Surrogate-model predictions

{"formula": "4H-SiC", "sg": "P63mc", "case": "Ge_C-Si_C pair", "xc": "estimated HSE06", "binding energy evaluated at the conduction band's bottom [eV]": -0.14}
{"formula": "theta-Al2O3", "sg": "C2/m", "case": "missing O atom beside a La_Al substitution", "xc": "ML-HSE06", "binding energy (positive if they attract) (between neutral defects) [eV]": 0.95}
{"formula": "monoclinic HfO2", "case": "nearest-neighbour configuration of the Mn interstitial and substitutional Al on the Hf site", "xc": "ML-estimated HSE06", "binding energy of the -2 complex [eV]": 0.4}
{"formula": "beta-Ga2O3", "sg": "C2/m", "case": "S_O substitution next to a K interstitial", "xc": "ML-predicted HSE06", "fixed-charge binding energy for S_O(+2) + K_i(+1) → S_O–K_i(+3) [eV]": -0.51}